Values estimated by a neural network for materials that may not exist.

[ML-HSE06] Sr2HfTcO6 [Fm-3m]: electronic permittivity = 4.75
[ML-r²SCAN] TiNb11In5Sn5O42 [#2]: electronic permittivity by r2SCAN = 5.36
[ML-r²SCAN] Y2PuWO8 [I-4]: electronic permittivity = 4.89
[ML-HSE06] GdIn3O6 [P21/c]: electronic permittivity = 4.19